Properties predicted by machine learning for real and hypothetical materials.

glassy (Al2O3)0.312(SiO2)0.551(P2O5)0.138 by ML-r²SCAN+rVV10 (remark: a learned potential made the glass) → Young's modulus 76 GPa
glassy (ZrO2)0.64(Nb2O5)0.163(SrO)0.198 by ML-r²SCAN+rVV10 (remark: a learned potential made the glass) → Young's modulus 101 GPa
melt-quenched amorphous Cu45Hf30W25 by ML-r²SCAN (remark: a learned potential made the glass; the modulus is about 15% above a fully relaxed glass's) → Young's modulus 116 GPa
glassy Sn0.59Al0.41O1.218N0.385 by ML-r²SCAN+rVV10 (remark: a learned potential made the glass) → Young's modulus 136 GPa
glassy In13Te32Se20S35 by ML-r²SCAN+rVV10 (remark: a learned potential made the glass) → Young's modulus 21.8 GPa
glassy (La2O3)0.325(ZrO2)0.596(HfO2)0.079 by ML-r²SCAN+rVV10 (remark: a learned potential made the glass) → Young's modulus 104 GPa
amorphous Sb80Mg20 oxide by ML-r²SCAN+rVV10 (remark: a learned potential made the glass) → Young's modulus 91 GPa
amorphous C53H26Si21 at 2.273 g/cm³ by ML-r²SCAN+rVV10 (remark: a learned potential made the glass) → Young's modulus 171 GPa
glassy (Ta2O5)0.198(SiO2)0.287(ZrO2)0.263(HfO2)0.251 by ML-r²SCAN+rVV10 (remark: a learned potential made the glass) → Young's modulus 97 GPa
glassy Sb49Te16Se35 by ML-r²SCAN+rVV10 (remark: a learned potential made the glass) → Young's modulus 21.9 GPa
glassy Si0.47Al0.3Y0.23O0.503N0.821 by ML-r²SCAN+rVV10 (remark: a learned potential made the glass) → Young's modulus 165 GPa
glassy Al0.9Bi0.1O1.327N0.115 by ML-r²SCAN+rVV10 (remark: a learned potential made the glass) → Young's modulus 149 GPa
glassy Hf0.49Zr0.38La0.13O0.947N0.658 by ML-r²SCAN+rVV10 (remark: a learned potential made the glass) → Young's modulus 140 GPa
glassy Co39Al16B33O12 by ML-r²SCAN (remark: a learned potential made the glass; the modulus is about 15% above a fully relaxed glass's) → Young's modulus 182 GPa
glassy Ge19Sb62Se19 by ML-r²SCAN+rVV10 (remark: a learned potential made the glass) → Young's modulus 33.1 GPa
glassy (MgO)0.65(SiO2)0.17(GeO2)0.14(ZnO)0.04 by ML-r²SCAN+rVV10 (remark: a learned potential made the glass) → Young's modulus 110 GPa
glassy (SiO2)0.47(ZrO2)0.37(GeO2)0.16 by ML-r²SCAN+rVV10 (remark: a learned potential made the glass) → Young's modulus 76 GPa
glassy (SiO2)0.773(P2O5)0.16(Li2O)0.067 by ML-r²SCAN+rVV10 (remark: a learned potential made the glass) → Young's modulus 59 GPa
glassy Ge7Si74As19 by ML-r²SCAN+rVV10 (remark: a learned potential made the glass) → Young's modulus 85 GPa
glassy (SiO2)0.77(MgO)0.18(GeO2)0.05 by ML-r²SCAN+rVV10 (remark: a learned potential made the glass) → Young's modulus 70 GPa
glassy (TiO2)0.448(SrO)0.354(ZrO2)0.156(La2O3)0.042 by ML-r²SCAN+rVV10 (remark: a learned potential made the glass) → Young's modulus 85 GPa
glassy Si55H45 (at.%, density 2.253 g/cm³) by ML-r²SCAN+rVV10 (remark: a learned potential made the glass) → Young's modulus 93 GPa
amorphous Sr77Al13Hf6Cu4 oxide by ML-r²SCAN+rVV10 (remark: a learned potential made the glass) → Young's modulus 62 GPa
glassy (In2O3)0.504(Ga2O3)0.122(SiO2)0.211(ZrO2)0.163 by ML-r²SCAN+rVV10 (remark: a learned potential made the glass) → Young's modulus 105 GPa